Approximate values from a learned model for possibly hypothetical materials (not simulated directly).

When TiSc$_3$Rb$_3$Se$_8$ [R-3m] is calculated with ML-r2SCAN+rVV10, the hole effective mass m$_h$* is 0.5 mₑ.
When the neutral point defect V$_{N}$ in Co$_{16}$Ca$_6$N [Im-3m] (N-rich) is calculated with ML-r²SCAN, the formation energy E$_f$ is 2.4 eV.
We ran ML-r²SCAN on amorphous As52Al44Ta4 oxynitride with 24% N (remark: a learned potential made the glass) and found that its formation energy per atom (ΔE$_f$) is -2.1 eV atom⁻¹.
We ran ML-DD-RSH-CAM on the point defect Se$_{Sr}$ in Sr$_3$Se$_2$O$_9$ [P6$_3$/mmc] (remark: further charges may be stable) and found that its (1+/0) thermodynamic transition level above the valence band edge is 2.9 eV.
When the point defect H$_{O}$ in magnesium molybdate [P2/c] (in the growth that favours it most) is calculated with ML-r2SCAN with HSE06 band edges (remark: further charges may be stable), the energy of defect formation with the Fermi level at the gap centre is -0.1 eV.
When Ge migration by the interstitial mechanism in Er3Ni4Ge4 [Immm] (path: the easiest) is calculated with ML-r2SCAN on a learned potential's paths, the migration barrier is 0.5 eV.
When the point defect Sc$_{i}$ in Sc$_2$SrS$_4$ [Fd-3m] is calculated with ML-DD-RSH-CAM (remark: further charges may be stable), the (1+/0) thermodynamic transition level above the valence band edge is 3.3 eV.
We ran an ML model of the study of adsorption in HSE06+D4 (starting from r2SCAN's structures) on the GaZr$_4$C$_2$ (010) surface [Cmcm] and found that its HSE06-D4 adsorption energy of OH is -2.6 eV.
We ran ML-r²SCAN on Ca16Ti7SnGe8O48 [P21/c] and found that its ε(0) is 43.
We ran ML-r2SCAN with HSE06 band edges on the point defect V$_{Li}$ in Al$_2$Li$_8$S$_7$ [P-1] (remark: further charges may be stable) and found that its (0/1-) thermodynamic transition level above the valence band edge is 1.1 eV.
We ran ML-r2SCAN+rVV10 on the AgGeTe$_4$ (100) surface [P2/m] and found that its vacuum work function is 5.0 eV.
When a RhO$_2$/AlGaN$_2$(0001) Schottky junction is calculated with ML-r²SCAN, the interfacial energy σ is -3.5 J m-2.
When Sc6YZr2 [C2/m] is calculated with ML-r²SCAN, the estimated VBM–CBM gap is 0.0 eV.
We ran ML-r²SCAN on a Ti$_3$AlC$_2$/Si(001) Schottky junction, with Sb segregated at the interface and found that its interfacial energy σ is -0.3 J m-2.
When CCoN$_2$ [P3m1] (temperature: 300) is calculated with ML-r²SCAN, the mean κ$_{lat}$ at 300 K with no phonon–isotope scattering (r2SCAN phonon BTE) is 14 W/(m·K).
When the YBi$_{12}$O$_{20}$ (110) surface [I23] is calculated with ML-r2SCAN+rVV10, the vacuum work function is 5.2 eV.